# A fitted model's guesses for materials that may not exist (not first-principles results)

crystal & space group & theory & remark & result \\
\hline
(21-30)-oriented hexagonal SnGa$_{5}$Al$_{3}$Ti$_{5}$ surface & P6/mmm, no. 191 & ML-DFT-r2SCAN & - & workfunction 4.27 eV \\
hexagonal BaAcMn2O6 & P63mc, #186 & ML-DFT-r2SCAN & - & estimated E$_{gap}$ 0.00 eV \\
orthorhombic HgP$_{6}$W$_{8}$ & Imm2, no. 44 & ML-DFT-r2SCAN & - & estimated E$_{gap}$ 0.00 eV \\
(10-14)-oriented rhombohedral Ga$_{2}$ZnAs$_{2}$ surface & R-3m, no. 166 & ML-r2SCAN+rVV10 & - & surface energy γ 0.55 J m-2 \\
Hf$_{3}$Si$_{2}$/BAs (001) Schottky contact & - & ML-DFT-r2SCAN & - & interface energy per unit area 0.96 J m-2 \\
amorphous Al$_{2}$O$_{3}$ with an OsRe metal gate & - & ML-DFT-r2SCAN & a learned potential made the glass; this method failed a lab check & WF_eff 4.47 eV \\
tetragonal Bi$_{3}$Ba$_{5}$ & P4/mmm, no. 123 & ML-r2SCAN+rVV10 & - & compression modulus 24.7 GPa \\
(100)-oriented triclinic Th$_{8}$Cu$_{4}$Bi$_{3}$LuO$_{32}$ surface & P-1, no. 2 & ML-DFT-r2SCAN & - & surface energy γ 0.92 J m-2 \\